Rough figures, taken from calculations and perturbed at random

monoclinic Ga2O3, Cl on O's site next to N on O's site | approximate HSE06 | energy lowering upon pairing, Cl_O(+1) + N_O(-1) → Cl_O–N_O(0): 0.97 eV
HfSiO4 (space group I41/amd), N on O's site next to P on Si's site | approximate HSE06 (remark: N_O–P_Si(+6) may not be converged; the host may rearrange around N_O–P_Si(+6); N_O(+5) may not be converged; the host may rearrange around N_O(+5)) | binding energy (positive if they attract) (N_O(+5) + P_Si(+1) → N_O–P_Si(+6)): -1.36 eV
rutile TiO2, nearest-neighbour configuration of interstitial H and the Ga_Ti substitutional defect | approximate HSE06 (remark: sensitive to the host's soft mode) | binding energy (positive if they attract) (Ga_Ti(-1) + H_i(0) → Ga_Ti–H_i(-1)): 0.18 eV
m-HfO2, S occupying one O site adjacent to the N_O substitutional defect | approximate HSE06 (remark: a level of N_O–S_O may be missing) | neutral binding energy: 0.58 eV
diamond cubic Si, Ga substituting for Si in the first coordination shell of Pt on the Si sublattice | approximate HSE06 | E_B (neutral): 1.09 eV
cubic Y2O3 (space group Ia-3), Zr_Y substitutional defect next to the O vacancy | approximate HSE06 | binding energy (positive if they attract) (Zr_Y(+1) + v_O(+2) → Zr_Y–v_O(+3)): -0.31 eV
diamond, O at a C site beside Ge substituting for C | approximate HSE06 | binding energy evaluated at mid-gap: 2.1 eV
monoclinic ZrO2 (space group P21/c), Ca at a Zr site paired with a Si_Zr substitution | approximate HSE06 (remark: the host may rearrange around Ca_Zr–Si_Zr(0); the host may rearrange around Ca_Zr(0)) | binding energy (positive if they attract) (between neutral defects): 1.79 eV
wurtzite GaN, nearest-neighbour configuration of Si at a site normally held by Ga and the Ca_Ga substitutional defect | approximate HSE06 | Fermi-level-dependent binding energy at the conduction band's bottom: 0.85 eV
4H-SiC, Mg atom occupying a Si site beside a C_Si substitution | approximate HSE06 | binding energy of the +1 complex: 0.47 eV
bixbyite Sc2O3, substitutional Al on the Sc site next to the V_Sc defect | approximate HSE06 | equilibrium binding energy at the conduction band's bottom: -0.23 eV
zinc-blende InP, empty In lattice site immediately neighbouring a single Mg atom replacing In | approximate HSE06 (remark: Mg_In–v_In(0) can rearrange into a lower defect; the host may rearrange around Mg_In–v_In(0); Mg_In–v_In can rearrange into a lower defect; v_In can rearrange into a lower defect) | Fermi-level-dependent binding energy at mid-gap: 0.99 eV
bulk 2H-WS2, single W vacancy in the first coordination shell of C at a site normally held by S | approximate HSE06 | charge-neutral pair binding energy: 2.49 eV
zinc-blende CdTe, Te vacancy next to a vacancy on the Te site | approximate HSE06 | binding energy (positive if they attract) (v_Te(0) + v_Te(+2) → v_Te–v_Te(+2)): 0.32 eV
bixbyite In2O3, nearest-neighbor pair of Zr in place of one In atom and substitutional Zn on the In sublattice | approximate HSE06 | binding energy with pair and constituents neutral: 2.34 eV
Hf0.5Zr0.5O2 in hafnia's polar orthorhombic form, with Hf and Zr in alternate (001) planes, single Si atom replacing Hf immediately neighbouring a single Ga atom replacing Hf | approximate HSE06 (remark: the host may rearrange around Ga_Hf–Si_Hf(+2); the host may rearrange around Ga_Hf(+1)) | binding energy (positive if they attract) (Ga_Hf(+1) + Si_Hf(+1) → Ga_Hf–Si_Hf(+2)): 0.58 eV
α-quartz SiO2, N_O-H_i complex | approximate HSE06 | pair binding energy for a Fermi level at the valence band's top: -0.13 eV
2H-AlN, Ge in place of one Al atom paired with a Sc atom occupying an Al site | approximate HSE06 | energy gain upon Ge_Al(+1) + Sc_Al(0) → Ge_Al–Sc_Al(+1): -0.05 eV
CaF2 (space group Fm-3m), nearest-neighbor pair of a missing Ca atom and an Y atom occupying a Ca site | approximate HSE06 (remark: the host may rearrange around Y_Ca–v_Ca(+1); the host may rearrange around v_Ca(0)) | complex binding energy, Y_Ca(+1) + v_Ca(0) → Y_Ca–v_Ca(+1): 0.17 eV
BN (space group F-43m), C substituting for B paired with the C-on-B substitution at nearest-neighbour distance | approximate HSE06 | binding energy (attraction positive) for C_B(+1) + C_B(+1) → C_B–C_B(+2): -0.56 eV
α-Ge, Bi on Ge's site next to In on Ge's site | approximate HSE06 | binding energy in the neutral charge state: 1.39 eV
theta-Al2O3, Ga substituting for Al and H at an interstitial site side by side | approximate HSE06 | pair binding energy at total charge +1: -0.16 eV
zinc-blende GaAs (space group F-43m), substitutional boron on the gallium sublattice paired with substitutional gallium on the arsenic sublattice | approximate HSE06 (remark: B_Ga–Ga_As can rearrange into a lower defect) | defect-pair binding energy for B_Ga(0) + Ga_As(+1) → B_Ga–Ga_As(+1): 0.31 eV
molybdenite (MoS2) (space group P63/mmc), nearest-neighbour pair of the O-on-S substitution and a vacancy left by a missing Mo atom | approximate HSE06 | Fermi-level-dependent binding energy at mid-gap: 0.31 eV
wurtzite BeO (space group P63mc), nearest-neighbor pair of an oxygen vacancy and a vacancy on the oxygen site | approximate HSE06 | binding energy (positive if they attract) (v_O(-2) + v_O(0) → v_O–v_O(-2)): 1.46 eV
crystalline InGaZnO4, with Ga and Zn ordered in rows, first-neighbour pair formed by Li at a site normally held by Zn and an empty In lattice site | approximate HSE06 (remark: Li_Zn–v_In(0) can rearrange into a lower defect; the host may rearrange around Li_Zn–v_In(0); Li_Zn–v_In can rearrange into a lower defect; the host may rearrange around v_In(0)) | binding energy with pair and constituents neutral: 0.56 eV
zinc-blende GaP, N replacing a P atom beside a N atom occupying a P site | approximate HSE06 | binding energy (positive if they attract) (N_P(0) + N_P(0) + e⁻ → N_P–N_P(-1)): 0.27 eV
zircon, ZrSiO4, substitutional N on the O site and the V_O defect on neighbouring sites | approximate HSE06 | reaction energy gain for N_O(-1) + v_O(0) → N_O–v_O(-1): 0.01 eV
orthorhombic Si2N2O, F on O's site next to O on N's site | approximate HSE06 | binding energy of the pair in charge state -2: 0.73 eV
cassiterite (SnO2), vacant Sn site immediately neighbouring the Ta_Sn substitutional defect | approximate HSE06 (remark: Ta_Sn–v_Sn(+1) can rearrange into a lower defect; the host may rearrange around Ta_Sn–v_Sn(+1); Ta_Sn–v_Sn can rearrange into a lower defect; v_Sn(0) can rearrange into a lower defect; the host may rearrange around v_Sn(0); v_Sn can rearrange into a lower defect) | pair binding energy at total charge +1: 1.11 eV
In0.5Ga0.5As, with In and Ga in alternate (001) planes (the real alloy is mostly random), nearest-neighbour pair of one Sn atom in place of a host In atom and a single Zn atom replacing Ga | approximate HSE06 | binding energy at E_F = the valence band's top: 0.58 eV